Estimated by a model fitted to DFT

Within ML-estimated HSE06 hybrid DFT, Cl on O's site next to Fe on Y's site in cubic Y2O3 [Ia-3] is found to have a pairing energy (isolated defects minus complex) for neutral defects of 3.24 eV. Within ML-estimated HSE06 hybrid DFT, the Re-F pair (Re_Hf–F_O) in polar orthorhombic HfO2 [Pca2_1] is found to have a pairing energy (isolated defects minus complex) for (F_O-Re_Hf)^{4+} formed from F_O^{+} + Re_Hf^{3+} of -0.6 eV. The Na-Ca pair (Na_i–Ca_Si) in 4H-SiC [P6_3mc] was studied in ML-predicted HSE06 hybrid DFT, where its pairing energy (isolated defects minus complex) for (Ca_Si-Na_i)^{-} formed from Ca_Si^{2-} + Na_i^{+} equals 1.39 eV. Within ML-predicted HSE06 hybrid DFT, the H-Na pair (H_i–Na_Be) in wurtzite BeO is found to have a pairing energy (isolated defects minus complex) for (Na_Be-H_i)^{2-} formed from Na_Be^{-} + H_i^{-} of -0.4 eV. Within estimated HSE06 hybrid DFT, the Y-Te pair (Y_Ti–Te_O) in anatase (TiO2) (remark: shallow levels aren't counted) is found to have a charge-state transition level (+/-) referenced to the VBM of 2.16 eV. The Na-Ti pair (Na_i–Ti_Ge) in quartz-type GeO2 was studied in ML-HSE06 hybrid DFT (remark: shallow levels aren't counted), where its charge-state transition level (+/-) referenced to the VBM equals 4.82 eV. The Ca-Al pair (Ca_In–Al_In) in zinc-blende InP was studied in ML-HSE06 hybrid DFT, where its pairing energy (isolated defects minus complex) for neutral defects equals 0.03 eV. The Mg-As pair (Mg_Ga–As_Ga) in zinc-blende GaP [F-43m] was studied in ML-HSE06 hybrid DFT (remark: shallow levels aren't counted), where its charge-state transition level (+/0) under the CBM equals 1.1 eV. The In-Cu pair (In_Mo–Cu_Mo) in 2H-MoS2 [P6_3/mmc] was studied in ML-HSE06 hybrid DFT (remark: shallow levels aren't counted), where its charge-state transition level (2-/3-) referenced to the VBM equals 0.88 eV. Within ML-r2SCAN meta-GGA, Si interstitial migration in SnO [P4/nmm] (tetragonal, q = 0) is found to have a migration barrier of 0.91 eV. Within ML-predicted HSE06 hybrid DFT, the Zn-Ta pair (Zn_Ti–Ta_Ti) in tetragonal TiSrO3 is found to have a pairing energy (isolated defects minus complex) for (Ta_Ti-Zn_Ti)^{2+} formed from Ta_Ti^{+} + Zn_Ti^{0} + h⁺ of 0.14 eV. The O-K pair (O_i–K_Ge) in Ge-I was studied in surrogate HSE06 hybrid DFT, where its pairing energy (isolated defects minus complex) for (K_Ge-O_i)^{0} formed from K_Ge^{0} + O_i^{0} equals 0.92 eV. Li on Si's site next to interstitial K in alpha-quartz SiO2 [P3221] was studied in surrogate HSE06 hybrid DFT (remark: shallow levels aren't counted), where its charge-state transition level (0/-) referenced to the VBM equals 2.97 eV. The C-Se pair (C_i–Se_O) in monoclinic ZrO2 [P2_1/c] was studied in ML-predicted HSE06 hybrid DFT, where its pairing energy (isolated defects minus complex) for (Se_O-C_i)^{2-} formed from Se_O^{0} + C_i^{2-} equals 0.33 eV. Within surrogate HSE06 hybrid DFT, the Sc-C pair (Sc_Al–C_Al) in rhombohedral perovskite AlLaO3 (remark: shallow levels aren't counted) is found to have a charge-state transition level (-/2-) referenced to the VBM of 5.14 eV. Within ML-predicted HSE06 hybrid DFT, Ge on Al's site next to interstitial Be in α-Al2O3 [R-3c] is found to have a pairing energy (isolated defects minus complex) for neutral defects of 2.16 eV. Co interstitial migration in SiGe [F-43m] (ordered zinc-blende, q = 0) was studied in estimated r2SCAN meta-GGA, where its migration barrier equals 0.39 eV. Within estimated HSE06 hybrid DFT, interstitial Cu next to interstitial Cu in diamond cubic Si [Fd-3m] is found to have a pairing energy (isolated defects minus complex) for Fermi energy at the conduction band edge of 0.63 eV. Within ML-estimated HSE06 hybrid DFT, the C-Be pair (C_F–Be_Ca) in cubic CaF2 (remark: shallow levels aren't counted) is found to have a charge-state transition level (5+/3+) under the CBM of 6.27 eV. Within surrogate HSE06 hybrid DFT, a substitutional vanadium atom neighboring a substitutional B atom in diamond (C) (remark: shallow levels aren't counted) is found to have a charge-state transition level (+/0) referenced to the VBM of 0.5 eV. Within ML-estimated HSE06 hybrid DFT, the Y-P pair (Y_Ga–P_N) in wurtzite GaN [P6_3mc] is found to have a pairing energy (isolated defects minus complex) for neutral defects of -0.44 eV. Within ML-estimated HSE06 hybrid DFT, Mg on Ga's site next to Re on Ga's site in zinc-blende GaAs [F-43m] is found to have a pairing energy (isolated defects minus complex) for (Mg_Ga-Re_Ga)^{0} formed from Mg_Ga^{-} + Re_Ga^{+} of 0.35 eV. Within estimated HSE06 hybrid DFT, the vacancy-S pair (v_Hf–S_O) in ZrHfO4 [Pc] (an ordered alloy) (remark: shallow levels aren't counted) is found to have a charge-state transition level (2-/4-) referenced to the VBM of 3.28 eV. Within ML-HSE06 hybrid DFT, the H-Ge pair (H_i–Ge_Mg) in B1 MgO (remark: shallow levels aren't counted) is found to have a charge-state transition level (3+/+) referenced to the VBM of 3.27 eV. As on Cu's site next to B on Cu's site in cuprite Cu2O was studied in estimated HSE06 hybrid DFT (remark: shallow levels aren't counted), where its charge-state transition level (+/0) referenced to the VBM equals 1.36 eV. Within estimated HSE06 hybrid DFT, the N-C pair (N_i–C_Al) in zinc-blende AlAs [F-43m] (remark: shallow levels aren't counted) is found to have a charge-state transition level (+/0) referenced to the VBM of 0.22 eV. Se on O's site next to interstitial Ni in Si2N2O [Cmc21] was studied in ML-HSE06 hybrid DFT (remark: shallow levels aren't counted), where its charge-state transition level (0/-) referenced to the VBM equals 5.79 eV. Within ML-estimated HSE06 hybrid DFT, the H-Ge pair (H_i–Ge_B) in h-BN [P6_3/mmc] is found to have a pairing energy (isolated defects minus complex) for Fermi energy at the conduction band edge of -0.45 eV. Within ML-predicted HSE06 hybrid DFT, the Hf-Cu pair (Hf_Zn–Cu_Zn) in wurtzite ZnO is found to have a pairing energy (isolated defects minus complex) for (Cu_Zn-Hf_Zn)^{2+} formed from Cu_Zn^{0} + Hf_Zn^{2+} of 0.14 eV. The Fe-In pair (Fe_i–In_Ga) in beta-Ga2O3 [C2/m] was studied in ML-predicted HSE06 hybrid DFT (remark: shallow levels aren't counted), where its charge-state transition level (2+/+) under the CBM equals 2.15 eV. Within ML-HSE06 hybrid DFT, the La-Ga pair (La_Si–Ga_Zr) in zircon (ZrSiO4) (remark: shallow levels aren't counted) is found to have a charge-state transition level (0/-) referenced to the VBM of 1.43 eV. Within estimated r2SCAN meta-GGA, Ti interstitial migration in AlN [P6_3mc] (wurtzite, q = +1) is found to have a migration barrier of 2 eV.